Estimates for ideal, clean interfaces

ZrC(001) (rock salt type) with a TiN(001) overlayer; estimated r2SCAN+rVV10 (remark: this method has passed no lab check, and failed one on pairs that react); work of separation: 1.44 J/m²